Machine-learning estimates, not calculations

the rhombohedral GaGeTe (0001)/tetragonal AgAuF4 (112) interface was studied in ML-predicted r2SCAN+rVV10, where its ideal work of separation (W_sep) equals 0.37 J/m².
Within ML-predicted r2SCAN+rVV10, the tetragonal Sn (101)/monoclinic Ni3Sn4 (20-1) interface is found to have an ideal work of separation (W_sep) of 1.94 J/m².
Within ML-predicted r2SCAN+rVV10, the tetragonal CuInS2 (101)/trigonal MgBr2 (0001) interface is found to have an ideal work of separation (W_sep) of 0.17 J/m².
the CuZn (110)/Ti-terminated Ti5Si3 (10−11) interface was studied in ML-predicted r2SCAN+rVV10 (remark: this method has passed no lab check, and failed one on pairs that react), where its separation work equals 3.08 J/m².
Within ML-predicted r2SCAN+rVV10, the CuPd (110)/TaN-terminated ε-TaN-structured TaN (0001) interface (remark: this method has passed no lab check, and failed one on pairs that react) is found to have a separation work of 2.33 J/m².
Within ML-predicted r2SCAN+rVV10, Pm-3m YAg(110) on Fm-3m Au(111) is found to have an ideal work of separation (W_sep) of 2.88 J/m².
Cmc21 Ge2ON2(110) on R-3c Ga2O3(01-12) was studied in ML-predicted r2SCAN+rVV10, where its ideal work of separation (W_sep) equals 2.65 J/m².
Within ML-predicted r2SCAN+rVV10, I4/mcm Mo5Si3(101) on P-3m1 SrMg2Sb2(0001) (remark: this method failed a lab check: work of separation) is found to have an ideal work of separation (W_sep) of 1.71 J/m².
Fd-3m Co3O4(100) on Fm-3m CaS(100) was studied in ML-predicted r2SCAN+rVV10, where its ideal work of separation (W_sep) equals 1.82 J/m².
the Zr (0001)/CoO-terminated PtCoO2 (01−11) interface was studied in ML-predicted r2SCAN+rVV10 (remark: this method has passed no lab check, and failed one on pairs that react), where its separation work equals 4.97 J/m².
Fm-3m ThN(100) on I4/mcm Zr2Ni(110) was studied in ML-predicted r2SCAN+rVV10, where its ideal work of separation (W_sep) equals 2.43 J/m².
P4/mmm MnPt(001) on Fm-3m NbC(100) was studied in ML-predicted r2SCAN+rVV10, where its ideal work of separation (W_sep) equals 2.98 J/m².
Within ML-predicted r2SCAN+rVV10, the tetragonal HfH2 (112)/cubic Cu15Si4 (110) interface is found to have an ideal work of separation (W_sep) of 3.21 J/m².
Within ML-predicted r2SCAN+rVV10, the hexagonal V2AlC (0001)/hexagonal Sc5Si3 (0001) interface is found to have an ideal work of separation (W_sep) of 3.9 J/m².
Within ML-predicted r2SCAN+rVV10, Pm-3m TiRu(110) on Fm-3m ScB12(110) is found to have an ideal work of separation (W_sep) of 5.14 J/m².
Within ML-predicted r2SCAN+rVV10, the tetragonal Hf3Te2 (001)/rhombohedral Sb2Te2Se (0001) interface (remark: this method failed a lab check: work of separation) is found to have an ideal work of separation (W_sep) of 0.31 J/m².
the rhombohedral LiCoO2 (0001)/rhombohedral CaPdF6 (11-20) interface was studied in ML-predicted r2SCAN+rVV10, where its ideal work of separation (W_sep) equals 1.95 J/m².
Within ML-predicted r2SCAN+rVV10, the hexagonal AgCoO2 (0001)/tetragonal CuGaSe2 (103) interface is found to have an ideal work of separation (W_sep) of 1.44 J/m².
W(110) on B-ended ZrB2(0001) (aluminium diboride structure) was studied in ML-predicted r2SCAN+rVV10 (remark: this method has passed no lab check, and failed one on pairs that react), where its separation work equals 6.11 J/m².
the Ce (001)/RuB2 (110) interface was studied in ML-predicted r2SCAN+rVV10 (remark: this method has passed no lab check, and failed one on pairs that react), where its separation work equals 3.96 J/m².
Within ML-predicted r2SCAN+rVV10, the monoclinic TaTe2 (20-1)/cubic Nb3Sn (111) interface is found to have an ideal work of separation (W_sep) of 2.06 J/m².
Within ML-predicted r2SCAN+rVV10, Fm-3m Co2FeSi(100) on Pm-3m RbGeI3(110) (remark: this method failed a lab check: work of separation) is found to have an ideal work of separation (W_sep) of 1.31 J/m².
I4/mmm WSi2(001) on Fd-3m ScNi2(100) was studied in ML-predicted r2SCAN+rVV10, where its ideal work of separation (W_sep) equals 4.05 J/m².
Pnnm RuP2(010) on R-3c TeO3(01-12) was studied in ML-predicted r2SCAN+rVV10, where its ideal work of separation (W_sep) equals 3.1 J/m².
the tetragonal Mo2N (001)/cubic RuSe2 (100) interface was studied in ML-predicted r2SCAN+rVV10 (remark: this method failed a lab check: work of separation), where its ideal work of separation (W_sep) equals 2.21 J/m².
the cubic LaRh2 (111)/trigonal CaI2 (0001) interface was studied in ML-predicted r2SCAN+rVV10 (remark: this method failed a lab check: work of separation), where its ideal work of separation (W_sep) equals 0.52 J/m².
the hexagonal C (0001)/cubic Ni (100) interface was studied in ML-predicted r2SCAN+rVV10, where its ideal work of separation (W_sep) equals 0.88 J/m².
the cubic HfW2 (110)/rhombohedral NdAlO3 (10-14) interface was studied in ML-predicted r2SCAN+rVV10 (remark: this method failed a lab check: work of separation), where its ideal work of separation (W_sep) equals 2.68 J/m².
Within ML-predicted r2SCAN+rVV10, F-43m GaP(100) on Fd-3m La2Sn2O7(100) is found to have an ideal work of separation (W_sep) of 3.09 J/m².
the cubic TiIr3 (110)/tetragonal YSi2 (001) interface was studied in ML-predicted r2SCAN+rVV10, where its ideal work of separation (W_sep) equals 5.37 J/m².
Fm-3m ZrB12(100) on Pm-3m TbHg(100) was studied in ML-predicted r2SCAN+rVV10, where its ideal work of separation (W_sep) equals 3.91 J/m².
the cubic LaSn3 (111)/cubic Li2S (111) interface was studied in ML-predicted r2SCAN+rVV10 (remark: this method failed a lab check: work of separation), where its ideal work of separation (W_sep) equals 0.51 J/m².